Q: What does ML-r²SCAN give for Sr3P5 (#189)?
A: The reflectance (650 nm) is 29 %.

Task: estimate the ML-r²SCAN result for Sr2LaAg2 (#127).
Answer: reflectance (650 nm) 59 %

Task: estimate the ML-r²SCAN result for Hf15CrSi16Ru2 (#115).
Answer: reflectance (650 nm) 53 %

Q: What does ML-r²SCAN give for CaLaCuZn (#216)?
A: The reflectance (650 nm) is 51 %.

Q: What does ML-r²SCAN give for ordered Ti3Al0.5Ga3.5Ag4 (#160)?
A: The reflectance (650 nm) is 53 %.

Task: estimate the ML-r²SCAN result for Mg2AuAs (#38).
Answer: reflectance (650 nm) 44 %

Task: estimate the ML-r²SCAN result for Y2Pd5SnB2 (#127).
Answer: reflectance (650 nm) 51 %

Q: What does ML-r²SCAN give for YPd4 (#139)?
A: The reflectance (650 nm) is 52 %.

Q: What does ML-r²SCAN give for LaRhPtSn2 (#129)?
A: The reflectance (650 nm) is 52 %.

Q: What does ML-r²SCAN give for Pd6Rh5Ir (#65)?
A: The reflectance (650 nm) is 80 %.

Q: What does ML-r²SCAN give for Y5Ge3P (#11)?
A: The reflectance (650 nm) is 44 %.

Task: estimate the ML-r²SCAN result for V3CrRu6Zn2 (C2/m).
Answer: reflectance (650 nm) 65 %